formula	symmetry	case	theory	result
orthorhombic SrPd5Ba2	Immm	-	ML-r²SCAN	elastic constant (C44) 20.5 GPa
Ge/Ge0.03125Fe0.96875 heterostructure, strained to ZnSe (001)	-	-	ML-HSE06 with spin–orbit coupling	predicted second layer's gap 1.75 eV
trigonal Ba3SrNb2O9	P-3m1	(01-12)-oriented surface, from the bulk band edges	ML-r²SCAN	electron affinity 1.70 eV
V2RuIr2	C2/m	-	ML-r²SCAN	states at Fermi level 0.74 per eV per atom
tetragonal KPtAuO4	P4/mmm	-	ML-r²SCAN	vibrational free energy (298 K) 26 meV/atom
CdP2	P43212	-	ML-r²SCAN	vibrational free energy (1000 K) -340 meV/atom
Cs6H2ClF3	Pnma	-	ML-r²SCAN	r2SCAN gap without the coupling 3.97 eV
clinopyroxene CaCoSi2O6	-	-	ML-r2SCAN+U	magnon bandwidth 5.2 meV
trigonal La2Cu7Al12	P-3	-	ML-r²SCAN	lead of parallel spins over the best other order 0 meV per magnetic atom
orthorhombic CsYbZnTe3	Cmcm	-	ML-r2SCAN+rVV10	vibrational free energy (200 K) -26.2 meV/atom
Mg3RhNi2	P-3m1	-	ML-r²SCAN	colour CIELAB (L*) 82.0
Ba2Fe2OS2Br2	I4/mmm	-	ML-r²SCAN	predicted least direct gap slope with log volume 0.74 eV
hexagonal CaZrPd2As2	P63/mmc	-	ML-r²SCAN	states at Fermi level with spin-orbit coupling 0.400 per eV per atom
monoclinic Fr3CeF6	C2/m	-	ML-r2SCAN+U shifted to the HSE06 gap	predicted onset above band gap 2.390 eV
tetragonal Mg3CrSe4	P-4m2	-	ML-r²SCAN	daylight through a 10 nm film 97 %
cubic CaMg2ZnNi3C2	F-43m	-	ML-r²SCAN	interband ε2 (5 eV) 5.82